Machine-learning estimates, not calculations

According to estimated r2SCAN+rVV10, tetragonal CaMoO4(001) on top of cubic RbGeI3(100) has an interfacial work of separation of 0.3 J m⁻².
According to estimated r2SCAN+rVV10, P213 PdGa(100) on Pnma BaH2(001) (remark: this method failed a lab check: work of separation) has an interfacial work of separation of 1.1 J m⁻².
According to estimated r2SCAN+rVV10, cubic SrHg(110) on top of rhombohedral KYS2(0001) (remark: this method failed a lab check: work of separation) has an interfacial work of separation of 0.5 J m⁻².
According to estimated r2SCAN+rVV10, Pa-3 ZnSe2(100) on F-43m ScPdSb(100) has an interfacial work of separation of 1.3 J m⁻².
According to estimated r2SCAN+rVV10, cubic Ta3Al2C(100) on top of C15 ScNi2(100) has an interfacial work of separation of 4.4 J m⁻².
At the estimated r2SCAN+rVV10 level, P63/mmc Ti2GaN(0001) on Pm-3m LaPd3(110) shows an interfacial work of separation of 4.2 J m⁻².
According to estimated r2SCAN+rVV10, pyrite-type CuS2(100) on top of monoclinic NdS2(010) (remark: this method failed a lab check: work of separation) has an interfacial work of separation of 0.8 J m⁻².
At the estimated r2SCAN+rVV10 level, R-3m GaGeTe(0001) on Fm-3m BaTe(100) shows an interfacial work of separation of 0.3 J m⁻².
According to estimated r2SCAN+rVV10, CuZn(110) deposited on Pd-terminated delafossite-type PdCoO2(0001) (remark: this method has passed no lab check, and failed one on pairs that react) has an interfacial work of separation of 4.3 J m⁻².
At the estimated r2SCAN+rVV10 level, trigonal Ti2O(10-10) on top of ε-GaSe(0001) (remark: this method failed a lab check: work of separation) shows an interfacial work of separation of 2.1 J m⁻².
At the estimated r2SCAN+rVV10 level, P63mc ZnO(0001)A on R-3m NaScO2(0001) shows an interfacial work of separation of 1.6 J m⁻².
At the estimated r2SCAN+rVV10 level, β-Mo2N(101) on top of tetragonal Pd4S(100) shows an interfacial work of separation of 4.6 J m⁻².